Approximate values from a learned model for known or invented materials.

- Sr₃CaO₄ (Pm3̄m, cubic): ML-GW (G0W0 from r²SCAN) estimated band gap 5.66 eV
- Ir(100)/single-layer BiOCl contact: ML-r²SCAN+rVV10 unrelaxed work of separation 0.69 J/m²